Learned estimates of DFT results for possibly hypothetical materials (not first-principles results):

Calculations on the AlGaSb (Al fraction 0.6875)/InAlAs (In fraction 0.3125) heterojunction grown on GaSb(001) with ML-HSE06 + spin-orbit coupling (remark: this method failed a lab check) yield a conduction band step from Al₀.₆₈₇₅Ga₀.₃₁₂₅Sb to In₀.₃₁₂₅Al₀.₆₈₇₅As of -0.57 eV. With ML-HSE06 + spin-orbit coupling, we obtain for the In₀.₁₂₅Ga₀.₈₇₅As₀.₁₂₅Sb₀.₈₇₅/AlAsP (P fraction 0.4375) heterojunction grown on GaAs(001) (remark: this method failed a lab check) a conduction band step from In₀.₁₂₅Ga₀.₈₇₅As₀.₁₂₅Sb₀.₈₇₅ to AlAs₀.₅₆₂₅P₀.₄₃₇₅ of -0.17 eV. With ML-HSE06 + spin-orbit coupling, we obtain for the AlAs/AlGaAs (Al fraction 0.5625) heterojunction grown on In₀.₆₈₇₅Ga₀.₃₁₂₅P(001) (remark: this method failed a lab check) a conduction band step from AlAs to Al₀.₅₆₂₅Ga₀.₄₃₇₅As of 0.22 eV. With ML-HSE06 + spin-orbit coupling, we obtain for the Al₀.₈₇₅Ga₀.₁₂₅As₀.₅₆₂₅P₀.₄₃₇₅/In₀.₂₅Al₀.₀₆₂₅Ga₀.₆₈₇₅As heterojunction grown on AlAs₀.₆₈₇₅P₀.₃₁₂₅(001) (remark: this method failed a lab check) a conduction band step from Al₀.₈₇₅Ga₀.₁₂₅As₀.₅₆₂₅P₀.₄₃₇₅ to In₀.₂₅Al₀.₀₆₂₅Ga₀.₆₈₇₅As of -0.11 eV. Calculations on Cd0.75Mg0.25Se/Cd0.75Mg0.25Se0.9375Te0.0625 on Cd0.6875Mg0.3125Se(001) with ML-HSE06 + spin-orbit coupling (remark: this method failed a lab check) yield a conduction band step from Cd₀.₇₅Mg₀.₂₅Se to Cd₀.₇₅Mg₀.₂₅Se₀.₉₃₇₅Te₀.₀₆₂₅ of 0.01 eV. With ML-HSE06 + spin-orbit coupling, we obtain for the InAsP (P fraction 0.6875)/AlAsSb (Sb fraction 0.375) heterojunction grown on GaAs(001) (remark: this method failed a lab check) a conduction band step from InAs₀.₃₁₂₅P₀.₆₈₇₅ to AlAs₀.₆₂₅Sb₀.₃₇₅ of 0.40 eV. With ML-HSE06 + spin-orbit coupling, we obtain for the ZnCdSe (Zn fraction 0.125)/AlAsSb (Sb fraction 0.9375) heterojunction grown on GaSb(001) (remark: this method failed a lab check) a conduction band step from Zn₀.₁₂₅Cd₀.₈₇₅Se to AlAs₀.₀₆₂₅Sb₀.₉₃₇₅ of 1.23 eV. Calculations on In0.5Al0.375Ga0.125As/Zn0.4375Cd0.5625S0.5Te0.5 on GaAs0.125Sb0.875(110) with ML-HSE06 + spin-orbit coupling (remark: this method failed a lab check) yield a conduction band step from In₀.₅Al₀.₃₇₅Ga₀.₁₂₅As to Zn₀.₄₃₇₅Cd₀.₅₆₂₅S₀.₅Te₀.₅ of 0.32 eV. Calculations on the SiGe (Ge fraction 0.34375)/Ge heterojunction grown on Si(001) with ML-HSE06 + spin-orbit coupling (remark: this method failed a lab check) yield a conduction band step from Si₀.₆₅₆₂₅Ge₀.₃₄₃₇₅ to Ge of 0.28 eV. Calculations on the Sn/GaN heterojunction grown on GaAs(001) with ML-HSE06 + spin-orbit coupling (remark: this method failed a lab check) yield a conduction band step from Sn to GaN of 0.08 eV. With ML-HSE06 + spin-orbit coupling, we obtain for the AlAsP (P fraction 0.75)/ZnSe heterojunction grown on AlAs₀.₂₅P₀.₇₅(001) (remark: this method failed a lab check) a conduction band step from AlAs₀.₂₅P₀.₇₅ to ZnSe of 0.24 eV. With ML-HSE06 + spin-orbit coupling, we obtain for GaAs/In0.1875Al0.8125P on Al0.125Ga0.875P(001) (remark: this method failed a lab check) a conduction band step from GaAs to In₀.₁₈₇₅Al₀.₈₁₂₅P of -0.44 eV. Calculations on ZnSe0.4375Te0.5625/Cd0.875Mg0.125S0.8125Te0.1875 on InP(001) with ML-HSE06 + spin-orbit coupling (remark: this method failed a lab check) yield a conduction band step from ZnSe₀.₄₃₇₅Te₀.₅₆₂₅ to Cd₀.₈₇₅Mg₀.₁₂₅S₀.₈₁₂₅Te₀.₁₈₇₅ of -0.85 eV. With ML-HSE06 + spin-orbit coupling, we obtain for the GaAs/Al₀.₅₆₂₅Ga₀.₄₃₇₅As₀.₆₈₇₅P₀.₃₁₂₅ heterojunction grown on InAs(001) (remark: this method failed a lab check) a conduction band step from GaAs to Al₀.₅₆₂₅Ga₀.₄₃₇₅As₀.₆₈₇₅P₀.₃₁₂₅ of 0.44 eV. Calculations on the GaAsSb (Sb fraction 0.375)/InAlAs (In fraction 0.25) heterojunction grown on GaAs(001) with ML-HSE06 + spin-orbit coupling (remark: this method failed a lab check) yield a conduction band step from GaAs₀.₆₂₅Sb₀.₃₇₅ to In₀.₂₅Al₀.₇₅As of 0.05 eV. With ML-HSE06 + spin-orbit coupling, we obtain for the Al₀.₅Ga₀.₅As₀.₂₅Sb₀.₇₅/InGaAs (In fraction 0.5625) heterojunction grown on InP(001) (remark: this method failed a lab check) a conduction band step from Al₀.₅Ga₀.₅As₀.₂₅Sb₀.₇₅ to In₀.₅₆₂₅Ga₀.₄₃₇₅As of -1.02 eV. With ML-HSE06 + spin-orbit coupling, we obtain for the Ge/AlGaAs (Al fraction 0.8125) heterojunction grown on GaP(001) (remark: this method failed a lab check) a conduction band step from Ge to Al₀.₈₁₂₅Ga₀.₁₈₇₅As of -0.23 eV. Calculations on the SiSn (Sn fraction 0.0625)/Ge heterojunction grown on GaAs(110) with ML-HSE06 + spin-orbit coupling (remark: this method failed a lab check) yield a conduction band step from Si₀.₉₃₇₅Sn₀.₀₆₂₅ to Ge of 0.38 eV. With ML-HSE06 + spin-orbit coupling, we obtain for the AlGaAs (Al fraction 0.875)/Zn₀.₈₁₂₅Mg₀.₁₈₇₅S₀.₃₇₅Se₀.₆₂₅ heterojunction grown on InP(001) (remark: this method failed a lab check) a conduction band step from Al₀.₈₇₅Ga₀.₁₂₅As to Zn₀.₈₁₂₅Mg₀.₁₈₇₅S₀.₃₇₅Se₀.₆₂₅ of -0.14 eV. Calculations on the GaAs/In₀.₁₈₇₅Al₀.₂₅Ga₀.₅₆₂₅P heterojunction grown on GaAs(110) with ML-HSE06 + spin-orbit coupling (remark: this method failed a lab check) yield a conduction band step from GaAs to In₀.₁₈₇₅Al₀.₂₅Ga₀.₅₆₂₅P of 0.23 eV. With ML-HSE06 + spin-orbit coupling, we obtain for the InAlAs (In fraction 0.75)/In₀.₆₂₅Ga₀.₃₇₅As₀.₆₂₅Sb₀.₃₇₅ heterojunction grown on GaSb(001) (remark: this method failed a lab check) a conduction band step from In₀.₇₅Al₀.₂₅As to In₀.₆₂₅Ga₀.₃₇₅As₀.₆₂₅Sb₀.₃₇₅ of -0.09 eV. Calculations on the In₀.₆₂₅Ga₀.₃₇₅As₀.₆₈₇₅P₀.₃₁₂₅/ZnTe heterojunction grown on InAs(001) with ML-HSE06 + spin-orbit coupling (remark: this method failed a lab check) yield a conduction band step from In₀.₆₂₅Ga₀.₃₇₅As₀.₆₈₇₅P₀.₃₁₂₅ to ZnTe of 1.38 eV. With ML-HSE06 + spin-orbit coupling, we obtain for the In₀.₇₅Al₀.₁₈₇₅Ga₀.₀₆₂₅As/AlGaSb (Al fraction 0.3125) heterojunction grown on InAs(001) (remark: this method failed a lab check) a conduction band step from In₀.₇₅Al₀.₁₈₇₅Ga₀.₀₆₂₅As to Al₀.₃₁₂₅Ga₀.₆₈₇₅Sb of 0.97 eV. With ML-HSE06 + spin-orbit coupling, we obtain for the AlAsSb (Sb fraction 0.0625)/InAlAs (In fraction 0.875) heterojunction grown on InAs₀.₈₁₂₅Sb₀.₁₈₇₅(001) (remark: this method failed a lab check) a conduction band step from AlAs₀.₉₃₇₅Sb₀.₀₆₂₅ to In₀.₈₇₅Al₀.₁₂₅As of -0.63 eV. Calculations on the InPSb (Sb fraction 0.0625)/In₀.₆₂₅Al₀.₂₅Ga₀.₁₂₅As₀.₅P₀.₅ heterojunction grown on GaSb(110) with ML-HSE06 + spin-orbit coupling (remark: this method failed a lab check) yield a conduction band step from InP₀.₉₃₇₅Sb₀.₀₆₂₅ to In₀.₆₂₅Al₀.₂₅Ga₀.₁₂₅As₀.₅P₀.₅ of 0.06 eV. Calculations on the In₀.₅Al₀.₅As₀.₈₇₅P₀.₁₂₅/GaAsSb (Sb fraction 0.1875) heterojunction grown on InP(110) with ML-HSE06 + spin-orbit coupling (remark: this method failed a lab check) yield a conduction band step from In₀.₅Al₀.₅As₀.₈₇₅P₀.₁₂₅ to GaAs₀.₈₁₂₅Sb₀.₁₈₇₅ of -0.42 eV. With ML-HSE06 + spin-orbit coupling, we obtain for the AlGaAs (Al fraction 0.8125)/InAlP (In fraction 0.9375) heterojunction grown on GaAs(001) (remark: this method failed a lab check) a conduction band step from Al₀.₈₁₂₅Ga₀.₁₈₇₅As to In₀.₉₃₇₅Al₀.₀₆₂₅P of -0.31 eV. Calculations on Hg0.125Zn0.6875Cd0.1875S/ZnS0.25Te0.75 on GaAs(110) with ML-HSE06 + spin-orbit coupling (remark: this method failed a lab check) yield a conduction band step from Hg₀.₁₂₅Zn₀.₆₈₇₅Cd₀.₁₈₇₅S to ZnS₀.₂₅Te₀.₇₅ of 0.75 eV. With ML-HSE06 + spin-orbit coupling, we obtain for the InAsP (P fraction 0.5625)/InAsP (P fraction 0.875) heterojunction grown on InP(001) (remark: this method failed a lab check) a conduction band step from InAs₀.₄₃₇₅P₀.₅₆₂₅ to InAs₀.₁₂₅P₀.₈₇₅ of 0.15 eV. With ML-HSE06 + spin-orbit coupling, we obtain for the InGaAs (In fraction 0.625)/In₀.₂₅Al₀.₆₂₅Ga₀.₁₂₅As heterojunction grown on InP(110) (remark: this method failed a lab check) a conduction band step from In₀.₆₂₅Ga₀.₃₇₅As to In₀.₂₅Al₀.₆₂₅Ga₀.₁₂₅As of 0.65 eV. Calculations on Zn0.25Mg0.75S0.4375Te0.5625/Hg0.3125Mg0.6875Te on CdTe(001) with ML-HSE06 + spin-orbit coupling (remark: this method failed a lab check) yield a conduction band step from Zn₀.₂₅Mg₀.₇₅S₀.₄₃₇₅Te₀.₅₆₂₅ to Hg₀.₃₁₂₅Mg₀.₆₈₇₅Te of -0.33 eV. Calculations on the ZnSSe (Se fraction 0.8125)/GaAsP (P fraction 0.625) heterojunction grown on GaAs(001) with ML-HSE06 + spin-orbit coupling (remark: this method failed a lab check) yield a conduction band step from ZnS₀.₁₈₇₅Se₀.₈₁₂₅ to GaAs₀.₃₇₅P₀.₆₂₅ of 0.12 eV.